# Output of a DFT surrogate for real and hypothetical materials (not calculations)

Task: estimate the ML-HSE06 result for RaZrAs₂ (space group R3m).
Answer: predicted VBM–CBM gap 0.00 eV

Q: What does ML-HSE06 give for HgTi₁₀WO₂₄ (space group Immm)?
A: The predicted VBM–CBM gap is 3.02 eV.

Task: estimate the ML-HSE06 result for Rh3SBr7 (space group P3m1).
Answer: predicted VBM–CBM gap 2.21 eV

Q: What does ML-HSE06 give for Rb₂Cd₃Si₂S₈ (space group R3m)?
A: The predicted VBM–CBM gap is 3.37 eV.

Task: estimate the ML-DD-r2SCANH with spin-orbit coupling result for Lu₂Ti₂O₇ (space group P2₁/m).
Answer: predicted VBM–CBM gap 6.21 eV

Q: What does ML-HSE06 give for Sr₂FeTbO₅ (space group Cmc2₁) (remark: 4f levels left out)?
A: The predicted VBM–CBM gap is 4.11 eV.

Q: What does ML-HSE06 give for CsKPtSe₂ (space group Imm2)?
A: The predicted VBM–CBM gap is 2.06 eV.

Task: estimate the ML-HSE06 result for TlLaCu₂F₈ (space group I422).
Answer: predicted VBM–CBM gap 4.12 eV

Q: What does ML-HSE06 give for Ca₄FeHgN₈ (space group C2/m)?
A: The predicted VBM–CBM gap is 0.80 eV.

Q: What does ML-HSE06 give for ordered K₁.₂Li₀.₈O (space group P222₁)?
A: The predicted VBM–CBM gap is 3.59 eV.

Q: What does ML-HSE06 give for Hf₂UN₄ (space group Fd3̄m)?
A: The predicted VBM–CBM gap is 0.50 eV.

Task: estimate the ML-HSE06 result for Ba₉H₄Br₆O₄ (space group P2₁/c).
Answer: predicted VBM–CBM gap 4.40 eV